Surrogate-model predictions

formula	method	remark	work of separation [J/m2]
AuBr(001) (P4_2/ncm) on BaTiO3(100) (P4mm)	ML-estimated r2SCAN+rVV10	-	0.5
La4Ti3O12(0001) (R-3) on ZnPdF6(01-12) (R-3)	ML-estimated r2SCAN+rVV10	-	0.9
Nb3B2(110) (P4/mbm) on SiO2(101) (I-42d)	ML-estimated r2SCAN+rVV10	this method failed a lab check: work of separation	2.9
TaAs(103) (I4_1md) on Th(110) (Fm-3m)	ML-estimated r2SCAN+rVV10	-	2.8
YPd3(111) (Pm-3m) on NiB(010) (Cmcm)	ML-estimated r2SCAN+rVV10	-	2.9
YAg(110) (Pm-3m) on YCu5(0001) (P6/mmm)	ML-estimated r2SCAN+rVV10	-	2.8
Co(0001)/Ta-terminated ε-TaN-type TaN(0001) stack	ML-estimated r2SCAN+rVV10	this method has passed no lab check, and failed one on pairs that react	5.7
Fm-3m Ni(110) on Pm-3m BaSnO3(100)	ML-estimated r2SCAN+rVV10	this method failed a lab check: work of separation	2.1
Pd(111) (Fm-3m) on NbGa3(101) (I4/mmm)	ML-estimated r2SCAN+rVV10	-	4
I4/mcm Ta5Si3(211) on P63/mmc Ti(0001)	ML-estimated r2SCAN+rVV10	-	4.5
Sr2TiO4(001) (I4/mmm) on KMgF3(100) (Pm-3m)	ML-estimated r2SCAN+rVV10	-	2
Pm-3m TiIr3(110) on Pnma Ru2Si(010)	ML-estimated r2SCAN+rVV10	-	5